# Output of a DFT surrogate (not first-principles results)

[ML-r²SCAN] Cr-Co-Pd compound Cr2CoPd9 [P4/mmm, #123]: formation energy = -0.10 eV/atom
[ML-r2SCAN with HSE06 band edges] LiNi(CO3)(OH) [Pmn2_1, #31], V(O), under the most favorable growth conditions for the defect (remark: further charges may be stable): formation energy with Fermi level in mid gap = 2.44 eV
[ML-HSE06 + SOC] aluminum arsenide/AlSb0.125As0.875 (substrate: In0.125Ga0.875As(001)) (remark: this method failed a lab check): hole barrier from the first layer into the second = -0.24 eV
[ML-r²SCAN] SeTe4 [P2_1/m, #11]: shear modulus = 7.6 GPa
[ML-r²SCAN] Ca-Zn-Ga compound Ca3Zn8Ga3 [C2/m, #12]: plasma frequency = 4.40 eV
[ML-r2SCAN+rVV10 with HSE06 band edges] gallium(II) sulfide monolayer in contact with rhodium(111) (remark: this method failed a lab check): electron barrier = 1.00 eV
[ML-r²SCAN] CaB4O7 [Pmn21], (012) surface: ionization potential = 6.62 eV
[ML-r2SCAN+rVV10] zinc fluoride (110)–gold(001) interface (remark: this method failed a lab check): work of separation = 0.57 J/m²
[ML-DD-RSH-CAM] thallium molybdenum oxide TlMo3O8 [P2_1/c, #14], Mo(Tl) (remark: further charges may be stable): transition level above valence band (+1/0) = 2.19 eV
[ML-r²SCAN] Cr [Im-3m], dilute S solute: heat of solution from its element = 1.29 eV
[ML-r²SCAN] lanthanum vanadium oxide LaV3O9 [P2_1/m, #11]: electronic permittivity by r2SCAN = 4.33
[ML-r2SCAN with HSE06 band edges] Cu2GeS3 [Cc], Si on S's site, in the growth that favours it most (remark: further charges may be stable): formation energy with Fermi level in mid gap = 2.10 eV
[ML-HSEsol] CaCd3Se4 [I-42m]: static dielectric constant = 8.4
[ML-r2SCAN+rVV10 with HSE06 band edges] tungsten diselenide monolayer in contact with niobium nitride (100) (remark: this method failed a lab check): electron barrier = 0.32 eV
[ML-HSE06 + SOC] Ga0.125In0.875As/Zn0.5625Mg0.4375Se0.3125Te0.6875 (substrate: InAs0.5625P0.4375(001)) (remark: this method failed a lab check): electron barrier from the first layer into the second = 1.33 eV
[ML-r²SCAN] CaRh2Zn4 [P42/mnm]: formation energy = -0.44 eV/atom